Within ML-HSE06, on the structure from r²SCAN, Zn<sub>2</sub>FeO<sub>3</sub>Cl in P4/nmm is found to have a high-frequency relative permittivity of 3.97. Within ML-DFT (r2SCAN), La3Pd2Au3 in Cmcm is found to have a plasma energy ħω_p of 2.70 eV. The (0001) surface of SnGeTe3 in P-31m was studied in ML-r²SCAN+rVV10, where its work function equals 5.06 eV. Within ML-r²SCAN+rVV10 with HSE06 band edges, a cubic Fe (111)/hexagonal AlN (0001)B Schottky contact, coincidence cell 2 (remark: this method failed a lab check) is found to have an n-type barrier height of 2.36 eV. BeCr2Pt2Au2O9 in Pm was studied in ML-r²SCAN+U, where its E<sub>form</sub> equals -1.38 eV atom⁻¹. Within ML-PBE0, Sn7MnHf8F48 in R-3 is found to have an estimated band gap of 5.65 eV. Within ML-r²SCAN+rVV10 with HSE06 band edges, a Nb (110)/SrMoO<sub>4</sub> (001) (scheelite type) stack is found to have an n-type barrier height of 0.68 eV. a Be (0001)/MgCO<sub>3</sub> (10−14) (calcite type) stack was studied in ML-r²SCAN+rVV10 with HSE06 band edges, where its n-type barrier height equals 3.20 eV. an Ir (111)/WO<sub>3</sub> (010) (monoclinic tungsten trioxide type) stack was studied in ML-r²SCAN+rVV10 with HSE06 band edges, where its n-type barrier height equals 0.07 eV. the SrTiO<sub>3</sub>–LaSc<sub>0.75</sub>Ga<sub>0.25</sub>O<sub>3</sub> heterointerface, coherently strained to (001)-oriented PbTiO<sub>3</sub> was studied in an ML model of a dielectric-dependent hybrid with spin–orbit coupling (remark: this method failed a lab check), where its conduction band offset ΔE<sub>c</sub> (positive if lower in SrTiO<sub>3</sub>) equals 2.77 eV. A (013)-oriented surface of Tm<sub>2</sub>WO<sub>6</sub> (thulium tungsten oxide) in P2/c (from the bulk band edges) was studied in ML-DFT (r2SCAN) (remark: 4f levels left out), where its ionisation energy equals 7.28 eV. Within ML-DFT (r2SCAN), InGa<sub>2</sub> intermetallic in P6/mmm is found to have an electron-phonon resistivity at 300 K of 10.3 μΩ·cm. Zr<sub>14</sub>Al<sub>8</sub>Sb<sub>7</sub>AsIr<sub>14</sub> in P2<sub>1</sub> was studied in ML-DFT (r2SCAN), where its static dielectric constant ε<sub>0</sub> equals 23.6. a hexagonal Zr (10-11)/cubic CaO (100) Schottky contact was studied in ML-r²SCAN+rVV10 with HSE06 band edges (remark: this method failed a lab check), where its n-type barrier height equals 0.87 eV. Within ML-DFT (r2SCAN), Sc<sub>3</sub>I<sub>2</sub>Se in Immm is found to have a B<sub>0</sub> of 46.5 GPa. Within ML-DFT (r2SCAN), the (001) surface of Zr5NbN5 in C2/m is found to have a work function of 3.05 eV. orthorhombic La<sub>3</sub>TaO<sub>7</sub> (100) with a body-centered cubic Ta (100) overlayer was studied in ML-r²SCAN+rVV10 (remark: this method failed a lab check), where its ideal work of separation (W<sub>sep</sub>) equals 1.56 J/m^2. Within ML-r²SCAN+rVV10, amorphous Si0.58B0.25Al0.14Zr0.03OxNy (N/(N+O) = 0.22) (remark: a learned potential made the glass) is found to have a tensile modulus of 88 GPa. An arsenic interstitial in SrAs<sub>2</sub>O<sub>6</sub> in P-31m was studied in ML-r²SCAN with HSE06 band edges (remark: further charges may be stable), where its (0/1-) acceptor level above the valence band equals 4.75 eV. Within ML-DFT (r2SCAN), CrV<sub>3</sub>O<sub>9</sub> (chromium vanadium oxide) in C2/c is found to have a high-frequency relative permittivity of 4.53. Within ML-r²SCAN+rVV10, BaYAgTe<sub>2</sub>S in Cmcm is found to have a m<sub>h</sub>* of 0.52 m₀. CrP<sub>2</sub>/4H-SiC (0001) was studied in ML-r²SCAN with HSE06 band edges (remark: this method failed a lab check), where its n-type barrier height equals 0.84 eV. Within ML-hybrid DFT (HSE06), C<sub>10</sub>H<sub>5</sub>F<sub>5</sub>Fe in P2<sub>1</sub>/m is found to have an estimated band gap of 4.59 eV. GdYO<sub>3</sub> (gadolinium yttrium oxide) in Fmmm (at 300 K) was studied in ML-DFT (r2SCAN), where its lattice thermal conductivity κ<sub>l</sub> in the absence of isotopic disorder equals 8.3 W/(m K).